# Values estimated by a neural network for real and hypothetical materials

1. Al2LiCsTe2S2 in C2/m, no. 12: ML-r2SCAN+rVV10 splitting between the lowest and second-lowest conduction bands 0.5 eV